Tb3YMg2Ga6 (Pm) / ML-r2SCAN / bulk elastic modulus 68 GPa
a-S-Sb-Ga-Al (42 at.% Sb, 9 at.% Ga and 6 at.% Al, balance S) / ML-HSE06 (remark: a learned potential made the glass) / estimated band gap excluding tail states 1.7 eV
Hf2NbTe2N3 (Cmcm) / ML-HSE06 / estimated electronic band gap 0.5 eV
NaLa(SeO3)2 (Pna21) / ML-r2SCAN / isotopically pure average lattice thermal conductivity at room temperature (r2SCAN, BTE) 1.0 W/m-K